The following values are all machine-learning estimates of the named functional's results, rather than calculations or measurements. Some random noise has been added.

[ML-r2SCAN] The solute segregation energy (energy with the dopant at its preferred interface site less that with it in the semiconductor) for the Ga-on-Si substitution at the interface of amorphous ScTaO4 on Si(001) (remark: an idealized interface; a learned potential made the glass) is about 0.0 eV.
In ML-r2SCAN, the solute segregation energy (energy with the dopant at its preferred interface site less that with it in the semiconductor) associated with Be occupying one Ge site at the interface of Ge(111) with an overlayer of Yb3Ge5 (remark: an idealized interface) is about -0.3 eV.
For interstitial C at the buried interface of Au (fcc)-covered Si(110) (remark: an idealized interface), the ML-r2SCAN segregation energy (dopant energy at the best interface site minus that inside the semiconductor) is about -1.5 eV.
Going by ML-r2SCAN, the segregation energy per atom (most stable interface position minus a position inside the semiconductor) for Ge occupying one Si site at the interface of Os (hcp) on Si(110) (remark: an idealized interface) should be 0.3 eV.
In the case of Ti2Pd3 on SiGe(110) with the As-on-Si substitution at the interface (remark: an idealized interface), the segregation energy (negative when the best interface site is more stable than a site inside the semiconductor) from ML-r2SCAN is -1.04 eV.
For substitutional Al on the Si site in the interfacial region of K/Si(001) (remark: an idealized interface), we find the ML-r2SCAN interfacial dopant segregation energy to be -1.27 eV.
Our ML-r2SCAN estimate of the interface segregation energy (referenced to the dopant inside the semiconductor, negative if the best interface site attracts it) for N at a site normally held by Ge located at the Ge(111)/Os boundary (remark: an idealized interface) is -1.63 eV.
Our ML-r2SCAN estimate of the segregation energy (energy change on moving the dopant from inside the semiconductor to its most stable interface site) for the Cu_i defect at the Pd5B2 (relaxed from COD 1525620)/Si(111) interface (remark: an idealized interface) is about -1.1 eV.
Using ML-r2SCAN, we find that the interface segregation energy for the Ni interstitial at the interface of SiGe(001) with an overlayer of amorphous ScTaO4 (remark: an idealized interface; a learned potential made the glass) is -0.1 eV.
The ML-r2SCAN number for the bulk-to-interface segregation energy of Ag at an interstitial site at the interface that Si(111) forms with Zr2Cu (remark: an idealized interface) is -1.9 eV.
For reference, the ML-r2SCAN segregation energy for the amorphous Ta0.7Ga0.3O2.2/Si(001) heterointerface hosting one As atom in place of a host Si atom (remark: an idealized interface; a learned potential made the glass) is about -0.5 eV.
When ScSb on Si(001) with a single Ni interstitial at the interface (remark: an idealized interface) is treated with ML-r2SCAN, the dopant segregation energy (best interface site relative to the semiconductor interior, negative if the interface is preferred) is about -1.9 eV.
The ML-r2SCAN functional places the best-site segregation energy (interface minus semiconductor interior) for an interstitial Co atom at the interface of Mg (hcp) on Si(111) (remark: an idealized interface) at about -1.3 eV.
